Machine-learning estimates, not calculations

Q: What does ML-predicted HSE06 give for a single O atom replacing N with the W_B substitutional defect as its nearest neighbour in cubic BN?
A: The binding energy (positive if they attract) (between neutral defects) is 2.96 eV.

Task: estimate the estimated HSE06 result for Sn on Hf's site next to interstitial H in monoclinic HfO2 (space group P21/c).
Answer: binding energy (positive if they attract) (Sn_Hf(-2) + H_i(-1) → Sn_Hf–H_i(-3)) -0.14 eV

Q: What does estimated HSE06 give for Se on O's site next to a vacancy of O in α-Al2O3 (remark: shallow levels aren't counted)?
A: The ε(+1/0) above the valence band maximum is 4.2 eV.

Task: estimate the ML-estimated HSE06 result for a single Ta atom replacing Sn as a nearest neighbour of interstitial Cu in rutile SnO2.
Answer: binding energy of the pair in charge state +3 -0.63 eV

Q: What does ML-estimated HSE06 give for a Li atom at an interstitial site beside Ti substituting for Si in 4H-SiC?
A: The pair binding energy for a Fermi level at the valence band's top is 0.48 eV.

Q: What does surrogate HSE06 give for a nearest-neighbor pair of a P atom occupying an O site and substitutional C on the Zr sublattice in Hf0.5Zr0.5O2 in hafnia's polar orthorhombic form, with Hf and Zr in alternate (001) planes (remark: shallow levels aren't counted)?
A: The +3/-1 level relative to the VBM is 2.88 eV.

Task: estimate the estimated HSE06 result for the Sb_Al-Cr_i pair in wurtzite AlN (space group P63mc) (remark: shallow levels aren't counted).
Answer: ε(+4/+3) above the valence band maximum 0.99 eV

Q: What does ML-HSE06 give for Mn on In's site next to interstitial F in bixbyite In2O3 (space group Ia-3)?
A: The energy released by the reaction Mn_In(+1) + F_i(0) → Mn_In–F_i(+1) is 0.58 eV.

Q: What does ML-predicted HSE06 give for the 1NN complex of a single Mo atom replacing Ga with the Sb_Ga substitutional defect in β-Ga2O3 (remark: shallow levels aren't counted)?
A: The +3/+2 thermodynamic level below the CBM is 1.68 eV.